# Learned estimates of DFT results for real and hypothetical materials

When SrMg2O3 (Pmmn) is calculated with ML-r²SCAN, the high-frequency dielectric constant ε∞ (r2SCAN) is 3.25. When Os2Ca6LiNaO12 (P-4m2) is calculated with ML-r2SCAN and HSE06, the high-frequency dielectric constant is 4.03. When AuCs2IF8 (Immm) is calculated with ML-r²SCAN, the high-frequency dielectric constant is 2.44. When TaNdNaKO5 (P4/nmm) is calculated with ML-r²SCAN, the high-frequency dielectric constant is 3.28.